Throughout this document, values are a machine-learned model's estimates of what the named functional would produce, not calculations or measurements. Some random noise has been added.

This section concerns interstitial palladium at the plane of contact between a-SiO2 and Ge (100) (remark: an idealized interface; a learned potential made the glass), whose best-site segregation energy in ML-predicted r²SCAN is -0.83 eV.
Evaluating the segregation energy per atom (most stable interface position minus a position inside the semiconductor) for one phosphorus atom in place of a host Si atom at the Si (100) face beneath a layer of ScNi2Ga (remark: an idealized interface) with ML-predicted r²SCAN gives -0.9 eV.
Note that the ML-predicted r²SCAN segregation energy (best interface site versus semiconductor bulk, negative values favour pile-up) for one sulfur atom in an interstitial position sitting between the Ru2Si (Co2Si type) film and the SiGe (110) surface (remark: an idealized interface) is -0.8 eV.
In the case of a single lithium interstitial at the junction of a-Dy0.9Si0.1O1.55 and SiGe (100) (remark: an idealized interface; a learned potential made the glass), the segregation energy per dopant atom from ML-predicted r²SCAN is -2.2 eV.
What does ML-predicted r²SCAN give for the bulk-to-interface transfer energy (dopant energy at the best interface site minus that in the semiconductor) of an extra iron atom between lattice sites at the interface of Ge (100) with an overlayer of Rh (remark: an idealized interface)? about -3.00 eV.
Using ML-predicted r²SCAN, we find that the best-site segregation energy (interface minus semiconductor interior) for the LaGe/Si (110) interface with the Ru_i defect (remark: an idealized interface) is about -3.4 eV.
Within ML-predicted r²SCAN, the interfacial segregation energy (energy at the preferred interface site, taking the semiconductor interior as zero) for boron at a site normally held by Ge located at the Ge (100)/Ni2P boundary (remark: an idealized interface) comes to -0.4 eV.
For reference, the ML-predicted r²SCAN energy of segregation (dopant at the optimal interface site minus dopant in the semiconductor) for VGe2 on Si (111) with carbon on a host lattice site at the interface (remark: an idealized interface) is about -1.08 eV.
For the Rh2Si/Si (111) heterointerface hosting the nitrogen-on-Si substitution (remark: an idealized interface), ML-predicted r²SCAN gives the interfacial dopant segregation energy as -2.3 eV.
